Surrogate-model predictions

We ran ML-HSE06 on the N_C-Cr_i complex in diamond and found that its pair binding energy (N_C(-1) + Cr_i(0) → N_C–Cr_i(-1)) is 3.47 eV.
We ran ML-predicted HSE06 on the C_i-K_i pair in zinc-blende BAs (remark: shallow levels aren't counted) and found that its transition level above valence band (+1/0) is 1.79 eV.
We ran ML-predicted HSE06 on the nearest-neighbour configuration of one Ga atom in place of a host O atom and substitutional Mg on the Zr site in monoclinic ZrO2 (remark: shallow levels aren't counted) and found that its thermodynamic +5/+3 level above the valence band is 0.66 eV.
We ran ML-predicted HSE06 on a complex of gallium at a nitrogen site and gallium on the nitrogen site in β-Si3N4 (remark: shallow levels aren't counted) and found that its transition level above valence band (-1/-2) is 4.6 eV.
We ran ML-predicted HSE06 on O on As's site next to interstitial Fe in zinc-blende GaAs (remark: shallow levels aren't counted) and found that its energy of the 0/-1 transition above the valence band top is 1.04 eV.
When substitutional Re on the Ga sublattice diffusing with a Ga vacancy in charge state -3 in Ga2O3 (β-phase) is calculated with surrogate r2SCAN, the migration enthalpy is 2.49 eV.
When interstitial Mn directly beside an interstitial Si atom in diamond cubic Si is calculated with ML-HSE06 (remark: shallow levels aren't counted), the position of the +1/0 level above the VBM is 0.91 eV.
When Te occupying one P site next to Se on the P sublattice in zinc-blende InP is calculated with surrogate HSE06, the binding energy for Se_P(+1) + Te_P(+1) → Se_P–Te_P(+2) is -0.32 eV.